# Approximate values from a learned model for known or invented materials (not first-principles results)

When Rb2Cu2HfTe4 (space group C2/m) is calculated with ML-r²SCAN, the predicted band gap is 0.00 eV. We ran ML-HSE06, on the structure from r2SCAN on Pb3Si2B6O16 (space group P-1) and found that its electronic permittivity in HSE06 is 3.29. We ran ML-r²SCAN on C5H13NO (space group P2_1/c) and found that its bulk modulus is 11.4 GPa. We ran ML-r²SCAN on ErZr2Sn (space group Cmcm) (remark: 4f levels left out) and found that its predicted band gap is 0.00 eV.